Estimates, from a fitted model

# ML-estimated bulk modulus [GPa]; ML-estimated thermal conductivity k [W/(m K)]; ML-estimated volume per atom [Å³ per atom]; ML-estimated Debye temperature θ_D [kelvins]
Cu₁₂Ti: 139 54 12.09 329
Tb₇Te₂Au₂: 65 3.32 27.5 200
Y2TeS6 (P212121): 51 1.91 23.1 268
Zn₀.₀₆Be₀.₉₄: 111 102 8.52 1144
MgSr₂Ge₂S₇: 44.7 1.12 24.3 289
Nd2SnB5: 126 21.8 13.99 473
MnBaH₉: 27.2 2.24 9.97 346
AuI₃ (P2₁/c): 12.8 0.71 37.5 105
Rh₄RuCu₆CdLa₃: 113 15.9 17.28 238
Ba₃MoNb₀.₄P₀.₆O₈.₅: 63 1.34 15.81 314
Y₀.₇W₀.₃As: 102 4.51 21.0 299
Au₁₈Ag₂Ba: 134 67 18.20 161
Ca₂As: 48.7 2.51 27.0 319
Ba₅Sb₄: 32.0 0.75 39.9 159
Ni₀.₅₄Au₀.₄₆: 175 64 13.73 251
HClO4: 12.3 2.03 12.62 244